Neural-network predictions for materials that may not exist (not calculations)

With ML-r2SCAN+rVV10, we obtain for H-phase Ti2AlN(0001) grown on α-B6O(10-11) (remark: this method failed a lab check) a work of separation of 5.09 J/m². Calculations on hexagonal niobium diselenide (0001) grown on cubic carbon(110), fit 2 with ML-r2SCAN+rVV10 (remark: this method failed a lab check) yield a work of separation of 0.62 J/m². With ML-r2SCAN+rVV10, we obtain for D019 trititanium aluminide (10-10) grown on rhombohedral trinickel diselenide (10-11) (remark: this method failed a lab check) a work of separation of 3.14 J/m². With ML-r2SCAN+rVV10, we obtain for orthorhombic nickel ferrite (010) [spinel (110)] grown on monoclinic neodymium diselenide (100) (remark: this method failed a lab check) a work of separation of 1.53 J/m². With ML-r2SCAN+rVV10, we obtain for NaCl-type indium monotelluride (111) grown on cubic potassium bromide (100) (remark: this method failed a lab check) a work of separation of 0.26 J/m². With ML-r2SCAN+rVV10, we obtain for orthorhombic zinc silicon nitride (010) grown on cubic YPt3(111) (remark: this method failed a lab check) a work of separation of 2.67 J/m². Calculations on Fm-3m Au(110) on P63mc PbI2(0001) [4H polytype] with ML-r2SCAN+rVV10 (remark: this method failed a lab check) yield a work of separation of 0.49 J/m². With ML-r2SCAN+rVV10, we obtain for cubic tantalum nitride (100) grown on cubic rubidium fluoride (100) (remark: this method failed a lab check) a work of separation of 0.53 J/m². With ML-r2SCAN+rVV10, we obtain for B1 sodium hydride (100) grown on cubic zirconium oxysulfide (100) (remark: this method failed a lab check) a work of separation of 1.30 J/m². With ML-r2SCAN+rVV10, we obtain for orthorhombic Ag3Sn(001) grown on anosovite-type tantalum(V) nitride (001) (remark: this method failed a lab check) a work of separation of 1.18 J/m². Calculations on low-BaSi2O5(100) grown on cubic cesium chloride (110), fit 3 with ML-r2SCAN+rVV10 (remark: this method failed a lab check) yield a work of separation of 0.44 J/m². Calculations on P4/nmm NdSF(001) on I41/amd ZrSiO4(100) with ML-r2SCAN+rVV10 (remark: this method failed a lab check) yield a work of separation of 0.87 J/m². Calculations on orthorhombic yttrium orthoaluminate (001) grown on chalcopyrite magnesium germanium phosphide (110) with ML-r2SCAN+rVV10 (remark: this method failed a lab check) yield a work of separation of 1.56 J/m². With ML-r2SCAN+rVV10, we obtain for Pnma LaCrO3(100) on Fm-3m Pt(110), fit 3 (remark: this method failed a lab check) a work of separation of 2.22 J/m². With ML-r2SCAN+rVV10, we obtain for orthorhombic Y3TaO7(100) grown on orthorhombic Pt2Ge3(100) (remark: this method failed a lab check) a work of separation of 1.40 J/m². With ML-r2SCAN+rVV10, we obtain for tetragonal Ba3TiS5(001) grown on tetragonal tin dioxide (110) (remark: this method failed a lab check) a work of separation of 1.26 J/m².